Estimated by a model fitted to DFT

According to ML-predicted r2SCAN+rVV10, TaNi₂(112) (I4/mmm) on a TbAs(100) (Fm-3m) substrate has a work of separation per unit area of 2.56 J/m². According to ML-predicted r2SCAN+rVV10, BaAg₂(112) (Imma) on a Ni₃N(10-11) (P6₃22) substrate has a work of separation per unit area of 2.75 J/m². At the ML-predicted r2SCAN+rVV10 level, NbC(100) (Fm-3m) on a LaCuO₂(01-12) (R-3m) substrate (remark: this method failed a lab check: work of separation) shows a work of separation per unit area of 1.17 J/m². According to ML-predicted r2SCAN+rVV10, Ni₃S₂(21-31) (R32) on an Al(111) (Fm-3m) substrate has a work of separation per unit area of 1.46 J/m². According to ML-predicted r2SCAN+rVV10, ScB₁₂(110) (Fm-3m) on a ZnTe(110) (F-43m) substrate (remark: this method failed a lab check: work of separation) has a work of separation per unit area of 1.42 J/m². At the ML-predicted r2SCAN+rVV10 level, NbN(100) (Fm-3m) on a Mo₃Ge(100) (Pm-3n) substrate shows a work of separation per unit area of 3.07 J/m². At the ML-predicted r2SCAN+rVV10 level, MoP(10-11) (P-6m2) on a ZrNi₃(10-10) (P6₃/mmc) substrate shows a work of separation per unit area of 4.44 J/m². At the ML-predicted r2SCAN+rVV10 level, LiPd(10-11) (P-6m2) on an YScO₃(110) (Pnma) substrate (remark: this method failed a lab check: work of separation) shows a work of separation per unit area of 1.76 J/m². According to ML-predicted r2SCAN+rVV10, MoO₂(100) (P4₂/mnm) on a BaMoO₃(100) (Pm-3m) substrate has a work of separation per unit area of 1.75 J/m². According to ML-predicted r2SCAN+rVV10, P6322 Ni3N(10-11) on Ibam SiSe2(110) (remark: this method failed a lab check: work of separation) has a work of separation per unit area of 1.31 J/m². According to ML-predicted r2SCAN+rVV10, Pb(111) (Fm-3m) on a MgSiAs₂(100) (I-42d) substrate (remark: this method failed a lab check: work of separation) has a work of separation per unit area of 0.82 J/m². At the ML-predicted r2SCAN+rVV10 level, Tm(0001) (P6₃/mmc) on a LaZn₅(0001) (P6/mmm) substrate shows a work of separation per unit area of 2.97 J/m². According to ML-predicted r2SCAN+rVV10, Ti₂AlN(0001) (P6₃/mmc) on a V₂C(010) (Pbcn) substrate has a work of separation per unit area of 4.97 J/m². At the ML-predicted r2SCAN+rVV10 level, BaMoO₃(110) (Pm-3m) on a Cu₂CdGeSe₄(001) (I-42m) substrate (remark: this method failed a lab check: work of separation) shows a work of separation per unit area of 0.62 J/m². According to ML-predicted r2SCAN+rVV10, Ta₂C(0001) (P-3m1) on a TbHg(100) (Pm-3m) substrate has a work of separation per unit area of 3.33 J/m². At the ML-predicted r2SCAN+rVV10 level, HfIr₃(111) (Pm-3m) on an InSb(111)A (F-43m) substrate (remark: this method failed a lab check: work of separation) shows a work of separation per unit area of 2.52 J/m². According to ML-predicted r2SCAN+rVV10, CrSb(0001) (P6₃/mmc) on a TiSb₂(112) (I4/mcm) substrate has a work of separation per unit area of 1.99 J/m². At the ML-predicted r2SCAN+rVV10 level, PbBr₂(001) (Pnma) on a La₂O₃(01-11) (P-3m1) substrate shows a work of separation per unit area of 0.51 J/m². According to ML-predicted r2SCAN+rVV10, La(0001) (P6₃/mmc) on a TaSi₂(10-10) (P6₄22) substrate has a work of separation per unit area of 3 J/m². At the ML-predicted r2SCAN+rVV10 level, Ti₃O(0001) (P-31c) on a Ho₂O₂Se(0001) (P-3m1) substrate (remark: this method failed a lab check: work of separation) shows a work of separation per unit area of 2.75 J/m². At the ML-predicted r2SCAN+rVV10 level, Nb₂C(01−11) with an Al(111) overlayer (remark: this method has passed no lab check, and failed one on pairs that react) shows an interface separation energy of 3.07 J/m². According to ML-predicted r2SCAN+rVV10, TiAl₃(001) (I4/mmm) on an AlGa₃N₄(010) (Cm) [wurtzite (11-20)] substrate (remark: this method failed a lab check: work of separation) has a work of separation per unit area of 3.04 J/m². At the ML-predicted r2SCAN+rVV10 level, Al(111) on BeO(11−20) (wurtzite structure) (remark: this method failed a lab check: a work of adhesion's change between two substrates) shows an interface separation energy of 0.45 J/m². According to ML-predicted r2SCAN+rVV10, AlO₂H(100) (Pnma) on a CaSe(100) (Fm-3m) substrate has a work of separation per unit area of 0.65 J/m². At the ML-predicted r2SCAN+rVV10 level, Nb₅N₆(0001) (P6₃/mcm) on a ZnSiO₃(100) (C2/c) substrate (remark: this method failed a lab check: work of separation) shows a work of separation per unit area of 3.3 J/m². At the ML-predicted r2SCAN+rVV10 level, Pb₂OClF(111) (Cmme) on a Ba₂CaWO₆(110) (I4/m) substrate shows a work of separation per unit area of 0.83 J/m². According to ML-predicted r2SCAN+rVV10, ScB₂(0001) (P6/mmm) on a NiF₂(100) (P4₂/mnm) substrate (remark: this method failed a lab check: work of separation) has a work of separation per unit area of 1.61 J/m². According to ML-predicted r2SCAN+rVV10, Sc₂Si₂O₇(110) with a Pb(111) overlayer (remark: this method failed a lab check: a work of adhesion's change between two substrates) has an interface separation energy of 0.36 J/m². At the ML-predicted r2SCAN+rVV10 level, AlInAs₂(001) (P-4m2) [zincblende (100)] on a LaP(100) (Fm-3m) substrate shows a work of separation per unit area of 1.11 J/m². At the ML-predicted r2SCAN+rVV10 level, Im-3m K(111) on P63/mmc Ti2AlC(0001) shows a work of separation per unit area of 0.92 J/m². According to ML-predicted r2SCAN+rVV10, TaB₂(0001) (P6/mmm) on a CoPt(001) (P4/mmm) substrate has a work of separation per unit area of 6.14 J/m². According to ML-predicted r2SCAN+rVV10, Ho(10-11) (P6₃/mmc) on a Ni₅Ge₃(110) (C2) substrate has a work of separation per unit area of 3.6 J/m².